Estimated by a model fitted to DFT

Formula, Theory, Remark, W_sep [J m⁻²]
film of hexagonal MoTe₂(0001) on RbNdO₂(0001), ML-predicted r²SCAN+rVV10, -, 0.3
WO₂(100)–Pb(111) interface, ML-predicted r²SCAN+rVV10, "this method has passed no lab check, and failed one on pairs that react", 0.8
film of Lu₂Ti₂O₇(100) on BaSe₃(001), ML-predicted r²SCAN+rVV10, -, 0.8
Pnma NiGe(101) on Fm-3m Pt(111), ML-predicted r²SCAN+rVV10, -, 3.7
film of Al(100) on Ba₃V₂O₈(011̄2), ML-predicted r²SCAN+rVV10, this method failed a lab check: work of separation, 0.7
film of Sr₂SnS₄(010) on SrZrN₂(101̄4), ML-predicted r²SCAN+rVV10, -, 0.8
film of Os(0001) on Hf₃AlN(001), ML-predicted r²SCAN+rVV10, -, 4.8
film of Li₃NbO₄(110) on AlGaAs₂(100) [zincblende (110)], ML-predicted r²SCAN+rVV10, -, 0.8
film of SrHg(100) on Ga(001), ML-predicted r²SCAN+rVV10, -, 1.9
film of KBr(100) on ferroelectric orthorhombic HfO₂(100), ML-predicted r²SCAN+rVV10, -, 0.4
film of CaTi₂O₄(010) on Zr₂Ni(110), ML-predicted r²SCAN+rVV10, -, 3.2
film of YB₆(111) on SrTl(111), ML-predicted r²SCAN+rVV10, -, 1.4
Pm-3m CoAl(100) on Fm-3m LiCl(100), ML-predicted r²SCAN+rVV10, this method failed a lab check: work of separation, 1.1
film of Pd(110) on LaScO₃(100), ML-predicted r²SCAN+rVV10, this method failed a lab check: work of separation, 1.6
film of Ni₃Sn₄(001) on FePt(001), ML-predicted r²SCAN+rVV10, -, 3.3
film of NdHg(111) on RuGa₂(001), ML-predicted r²SCAN+rVV10, this method failed a lab check: work of separation, 2.4
film of Hf₅Al₃N(101̄0) on SiC₂N₄(110), ML-predicted r²SCAN+rVV10, this method failed a lab check: work of separation, 0.7
film of Ni₃Sn₄(100) on LaMg(100), ML-predicted r²SCAN+rVV10, -, 2.8
film of NdSb(100) on SiC(110) (F4̄3m), ML-predicted r²SCAN+rVV10, this method failed a lab check: work of separation, 1.9
R3m Sb2TeSe2(0001) on P-3m1 CaCd2P2(0001), ML-predicted r²SCAN+rVV10, -, 0.5
film of Ti₅Al₂C₃(0001) on Al(100), ML-predicted r²SCAN+rVV10, -, 3.9
film of NbSe₂(0001) on SrSe(100), ML-predicted r²SCAN+rVV10, this method failed a lab check: work of separation, 0.4
film of Co₂MnSi(111) on In₂Ge₂O₇(110), ML-predicted r²SCAN+rVV10, this method failed a lab check: work of separation, 2.2
HfSiO₄(101)–Al₃Sc(111) interface, ML-predicted r²SCAN+rVV10, this method failed a lab check: a work of adhesion's change between two substrates, 1.5
film of LaZn(100) on TiAlN₂(001) [rock salt (100)], ML-predicted r²SCAN+rVV10, -, 2.1
film of ZnGeN₂(100) on TiO₂(110) (P4₂/mnm), ML-predicted r²SCAN+rVV10, -, 1.4
C2/m Pt3Si(11-1) on R-3c Zr3O(0001), ML-predicted r²SCAN+rVV10, -, 5.2
film of PdF₄(010) on hexagonal GaN(101̄0), ML-predicted r²SCAN+rVV10, -, 2.5
film of NiAs(101̄0) on ZrS₃(001), ML-predicted r²SCAN+rVV10, this method failed a lab check: work of separation, 0.3
film of TaB(010) on Ru₂Si(010), ML-predicted r²SCAN+rVV10, -, 5.5
film of NdMg₂(111) on tetragonal HfO₂(101), ML-predicted r²SCAN+rVV10, this method failed a lab check: work of separation, 1.5
film of MnBi(101̄0) on Sc₃InN(110), ML-predicted r²SCAN+rVV10, -, 1.9